These calculated values have been blurred a little, so none is exact

We ran approximate HSE06 on Pd(i) in the 0 charge state in 3C-SiC and found that its diffusion barrier (in all three dimensions) is 2.02 eV. When vacancy-mediated N_P (V_P partner) carrying total charge -1 in InP (zinc-blende) is calculated with approximate r2SCAN, the rate-limiting migration barrier (in all three dimensions) is 2.38 eV. When the Zr interstitial in the +4 charge state in Al2O3 (space group C2/m) (θ-phase) is calculated with approximate r2SCAN (remark: r2SCAN's barrier changed by +0.51 eV from the smaller supercell to the larger, so it may not be converged in the cell's size; In r2SCAN a form with the displaced host atom further from the guest, or the host further rearranged, lies up to 0.3 eV below the lowest compact form), the kinetic barrier to long-range diffusion (along [0 1 0]) is 1.78 eV. When Ga atom at an interstitial site carrying total charge +1 in BeO (space group P63mc) (wurtzite) is calculated with approximate HSE06, the energy barrier for diffusion (excluding formation) (within the (0 0 1) plane) is 1.59 eV. We ran approximate HSE06 on Sc_La–V_La pair carrying total charge -3 in La2O3 (hexagonal) and found that its migration barrier (within the (0 0 1) plane) is 1.96 eV. When lanthanum migration by the interstitial mechanism in GaN (space group P63mc) (wurtzite, charge +3) is calculated with approximate HSE06 (remark: In r2SCAN a form with the displaced host atom further from the guest, or the host further rearranged, lies up to 0.8 eV below the lowest compact form), the energy barrier for diffusion (excluding formation) (within the (0 0 1) plane) is 0.88 eV. We ran approximate HSE06 on C_O bound to a nearest-neighbour O vacancy with charge 0 in hafnon, HfSiO4 (remark: In r2SCAN a form with the empty site further from the guest, or the host further rearranged, lies up to 0.8 eV below the lowest compact form) and found that its migration enthalpy (along [1 0 0]) is 2.04 eV. We ran approximate r2SCAN on the Br interstitial with charge -1 in zinc-blende CdTe and found that its migration barrier (in all three dimensions) is 0.98 eV. When O atom at an interstitial site in Au (space group Fm-3m) (fcc) is calculated with approximate r2SCAN, the activation energy for migration (in all three dimensions) is 0.57 eV. When Ni_Mg–V_Mg pair [-2] in MgO (space group Fm-3m) (rock-salt, unpaired electrons: 2) is calculated with approximate r2SCAN, the migration barrier (in all three dimensions) is 2.31 eV. When the interstitial Mg atom in the +2 charge state in rhombohedral LaAlO3 is calculated with approximate HSE06 (remark: 2 of the search's elastic bands or relaxations gave no result, which could hide a lower path), the activation energy for migration (in all three dimensions) is 0.83 eV. When the Mg_Y–V_Y complex with charge -4 in Y2O3 (bixbyite) is calculated with approximate HSE06 (remark: The guest and the vacancy have formal charges of one sign, so they may repel, and be kept together only by the definition), the hopping barrier for long-range diffusion (in all three dimensions) is 2.48 eV.